Predictions of a model fitted to DFT for known or invented materials

Compound & Space group & Method & Shear modulus G [GPa] \\
\hline
Ge$_6$PdPt$_4$Rh$_7$ & Fm$\bar{3}$m & ML-DFT-r2SCAN & 62 \\
GeAs$_2$O$_7$ & P2$_1$ & ML-DFT-r2SCAN & 45.9 \\
NiCuInMn$_4$Zr$_9$ & R3m & ML-DFT-r2SCAN & 38.3 \\
Cu$_3$Cr$_4$O$_{12}$ & Pm & ML-r2SCAN+U & 89 \\
K4Hg2PoSe & R-3 & ML-r2SCAN+rVV10 & 9.3 \\
Ni$_6$BGe & P4/mmm & ML-DFT-r2SCAN & 94 \\
Hf$_5$Sc$_4$As$_{10}$ & Cm & ML-DFT-r2SCAN & 64 \\
ZnNi$_6$Fe & Fm$\bar{3}$m & ML-DFT-r2SCAN & 95 \\
BiZrHfAs & P$\bar{3}$m1 & ML-DFT-r2SCAN & 60 \\
Ga7Bi5 & P4/mmm & ML-DFT-r2SCAN & 8.2 \\
In$_2$PbK$_2$O$_6$ & C2 & ML-DFT-r2SCAN & 35.7 \\
PtNb$_4$C$_3$ & P6$_3$/mmc & ML-DFT-r2SCAN & 118 \\
Sc6Sb2TeI6 & P-3m1 & ML-DFT-r2SCAN & 11.1 \\
Cd$_2$MgK$_2$S$_4$ & P$\bar{3}$m1 & ML-r2SCAN+rVV10 & 20.5 \\
Te$_2$CNF & P3m1 & ML-DFT-r2SCAN & 13.5 \\
Pt$_2$Zn$_2$C$_3$ & C2/m & ML-DFT-r2SCAN & 51 \\
ScBe5 & P6/mmm & ML-DFT-r2SCAN & 112 \\
Al$_6$BeSi$_2$S$_{14}$ & P3 & ML-DFT-r2SCAN & 30.2 \\
Co4NiMoPd4Rh2 & P4mm & ML-DFT (LDA) & 105 \\
Ca$_4$SbPSe & Cmcm & ML-r2SCAN+rVV10 & 28.3 \\
Y$_2$SbZn & P2$_1$/m & ML-DFT-r2SCAN & 43.9 \\
SnGa$_2$Pd$_5$ & I4/mcm & ML-DFT-r2SCAN & 37.8 \\
Zn$_3$Al$_9$Mg$_{36}$Ba$_4$ & I4/mmm & ML-DFT-r2SCAN & 28.9 \\
CuPtDy$_2$ & P2$_1$/m & ML-DFT-r2SCAN & 27.1 \\